Estimated by a model fitted to DFT

YSi (111) (Cmcm) on a PtSi (100) (Pnma) substrate / ML-predicted r2SCAN+rVV10 / work of interfacial separation: 2.53 J/m²
Mo (110)–Ta-ended TaB2 (0001) interface / ML-predicted r2SCAN+rVV10 (remark: this method has passed no lab check, and failed one on pairs that react) / work of separation (WoS): 5.61 J/m²
Cmcm TiSi2(010) on Fm-3m K2SnCl6(111) / ML-predicted r2SCAN+rVV10 (remark: this method failed a lab check: work of separation) / work of interfacial separation: 1.52 J/m²
Im-3m Cr(100) on Fm-3m ThP(100) / ML-predicted r2SCAN+rVV10 / work of interfacial separation: 2.31 J/m²
Ru (10-10) (P63/mmc) on a NbAs (001) (I41md) substrate / ML-predicted r2SCAN+rVV10 / work of interfacial separation: 5.33 J/m²
SiTe2 (0001) (P-3m1) on an In (101) (I4/mmm) substrate / ML-predicted r2SCAN+rVV10 / work of interfacial separation: 0.72 J/m²
HgPo (100) (Fm-3m) on a Nb (100) (Im-3m) substrate / ML-predicted r2SCAN+rVV10 / work of interfacial separation: 2.78 J/m²
SrNiF6 (11-20) (R-3m) on an InGaSb2 (001) (P-4m2) [zincblende (100)] substrate / ML-predicted r2SCAN+rVV10 / work of interfacial separation: 1.74 J/m²